R-3m Ca2AsI(10-14) on Fm-3m InTe(100), fit 3 by ML-r2SCAN+rVV10 → smallest cross-interface atomic separation 2.8 Å
β-W(100)/trigonal CaMg2Sb2(10-11) by ML-r2SCAN+rVV10 → smallest cross-interface atomic separation 2.7 Å
P42/mnm IrO2(110) on Fm-3m NaI(100) by ML-r2SCAN+rVV10 → smallest cross-interface atomic separation 2.2 Å
fcc gold(111)/cubic Mg3NF3(100) by ML-r2SCAN+rVV10 → smallest cross-interface atomic separation 2.4 Å
orthorhombic beryllium silicon nitride (010)/orthorhombic Rb2PtS2(001) by ML-r2SCAN+rVV10 → smallest cross-interface atomic separation 3.1 Å
Immm Rb2PtS2(011) on Pbcn CaB2O4(101) by ML-r2SCAN+rVV10 → smallest cross-interface atomic separation 2.5 Å
cubic strontium sulfide (100)/cubic boron arsenide (110) by ML-r2SCAN+rVV10 → smallest cross-interface atomic separation 2.8 Å
Im-3m Na(110) on P63/mcm Hf5Ge3(10-10) by ML-r2SCAN+rVV10 → smallest cross-interface atomic separation 3.0 Å
D03 LaMg3(100)/fcc cobalt(100) by ML-r2SCAN+rVV10 → smallest cross-interface atomic separation 2.6 Å
I-4 Zr3Te(101) on I4/mmm In(101) by ML-r2SCAN+rVV10 → smallest cross-interface atomic separation 2.9 Å
Pna21 LiB3O5(100) on C2/c Nb2O5(100) by ML-r2SCAN+rVV10 → smallest cross-interface atomic separation 1.5 Å
rock-salt cadmium oxide (100)/monoclinic magnesium tungstate (110) by ML-r2SCAN+rVV10 → smallest cross-interface atomic separation 2.0 Å
I4/mmm TiAl3(001) on Pnnm CuSe2(101) by ML-r2SCAN+rVV10 → smallest cross-interface atomic separation 2.4 Å
fcc silver(111)/hexagonal zirconium diboride (10-11) by ML-r2SCAN+rVV10 → smallest cross-interface atomic separation 2.3 Å
P21/m TiS3(001) on R-3m CuRhO2(01-12) by ML-r2SCAN+rVV10 → smallest cross-interface atomic separation 2.4 Å
fluorite-type praseodymium dihydride (111)/cubic titanium nitride (100) by ML-r2SCAN+rVV10 → smallest cross-interface atomic separation 1.9 Å
P6/mmm ScB2(10-11) on P63/mmc BN(0001) by ML-r2SCAN+rVV10 → smallest cross-interface atomic separation 3.0 Å
tetragonal tantalum dioxide (100)/hexagonal ruthenium(0001) by ML-r2SCAN+rVV10 → smallest cross-interface atomic separation 2.1 Å
orthorhombic ditungsten carbide (111)/monoclinic HZO(102) [ferroelectric hafnia (210)] by ML-r2SCAN+rVV10 → smallest cross-interface atomic separation 2.0 Å
rhombohedral antimony telluride (0001)/cubic cesium bromide (110) by ML-r2SCAN+rVV10 → smallest cross-interface atomic separation 3.8 Å
hexagonal copper aluminum oxide (11-20)/tetragonal copper indium sulfide (103) by ML-r2SCAN+rVV10 → smallest cross-interface atomic separation 2.2 Å
tetragonal V3B2(100)/rhombohedral bismuth(01-12) by ML-r2SCAN+rVV10 → smallest cross-interface atomic separation 2.4 Å
tetragonal tantalum arsenide (001)/orthorhombic tin monosulfide (100) by ML-r2SCAN+rVV10 → smallest cross-interface atomic separation 2.5 Å
rocksaline MgMoN2(0001)/tetragonal magnesium silicon arsenide (110), lattice match 2 by ML-r2SCAN+rVV10 → smallest cross-interface atomic separation 2.3 Å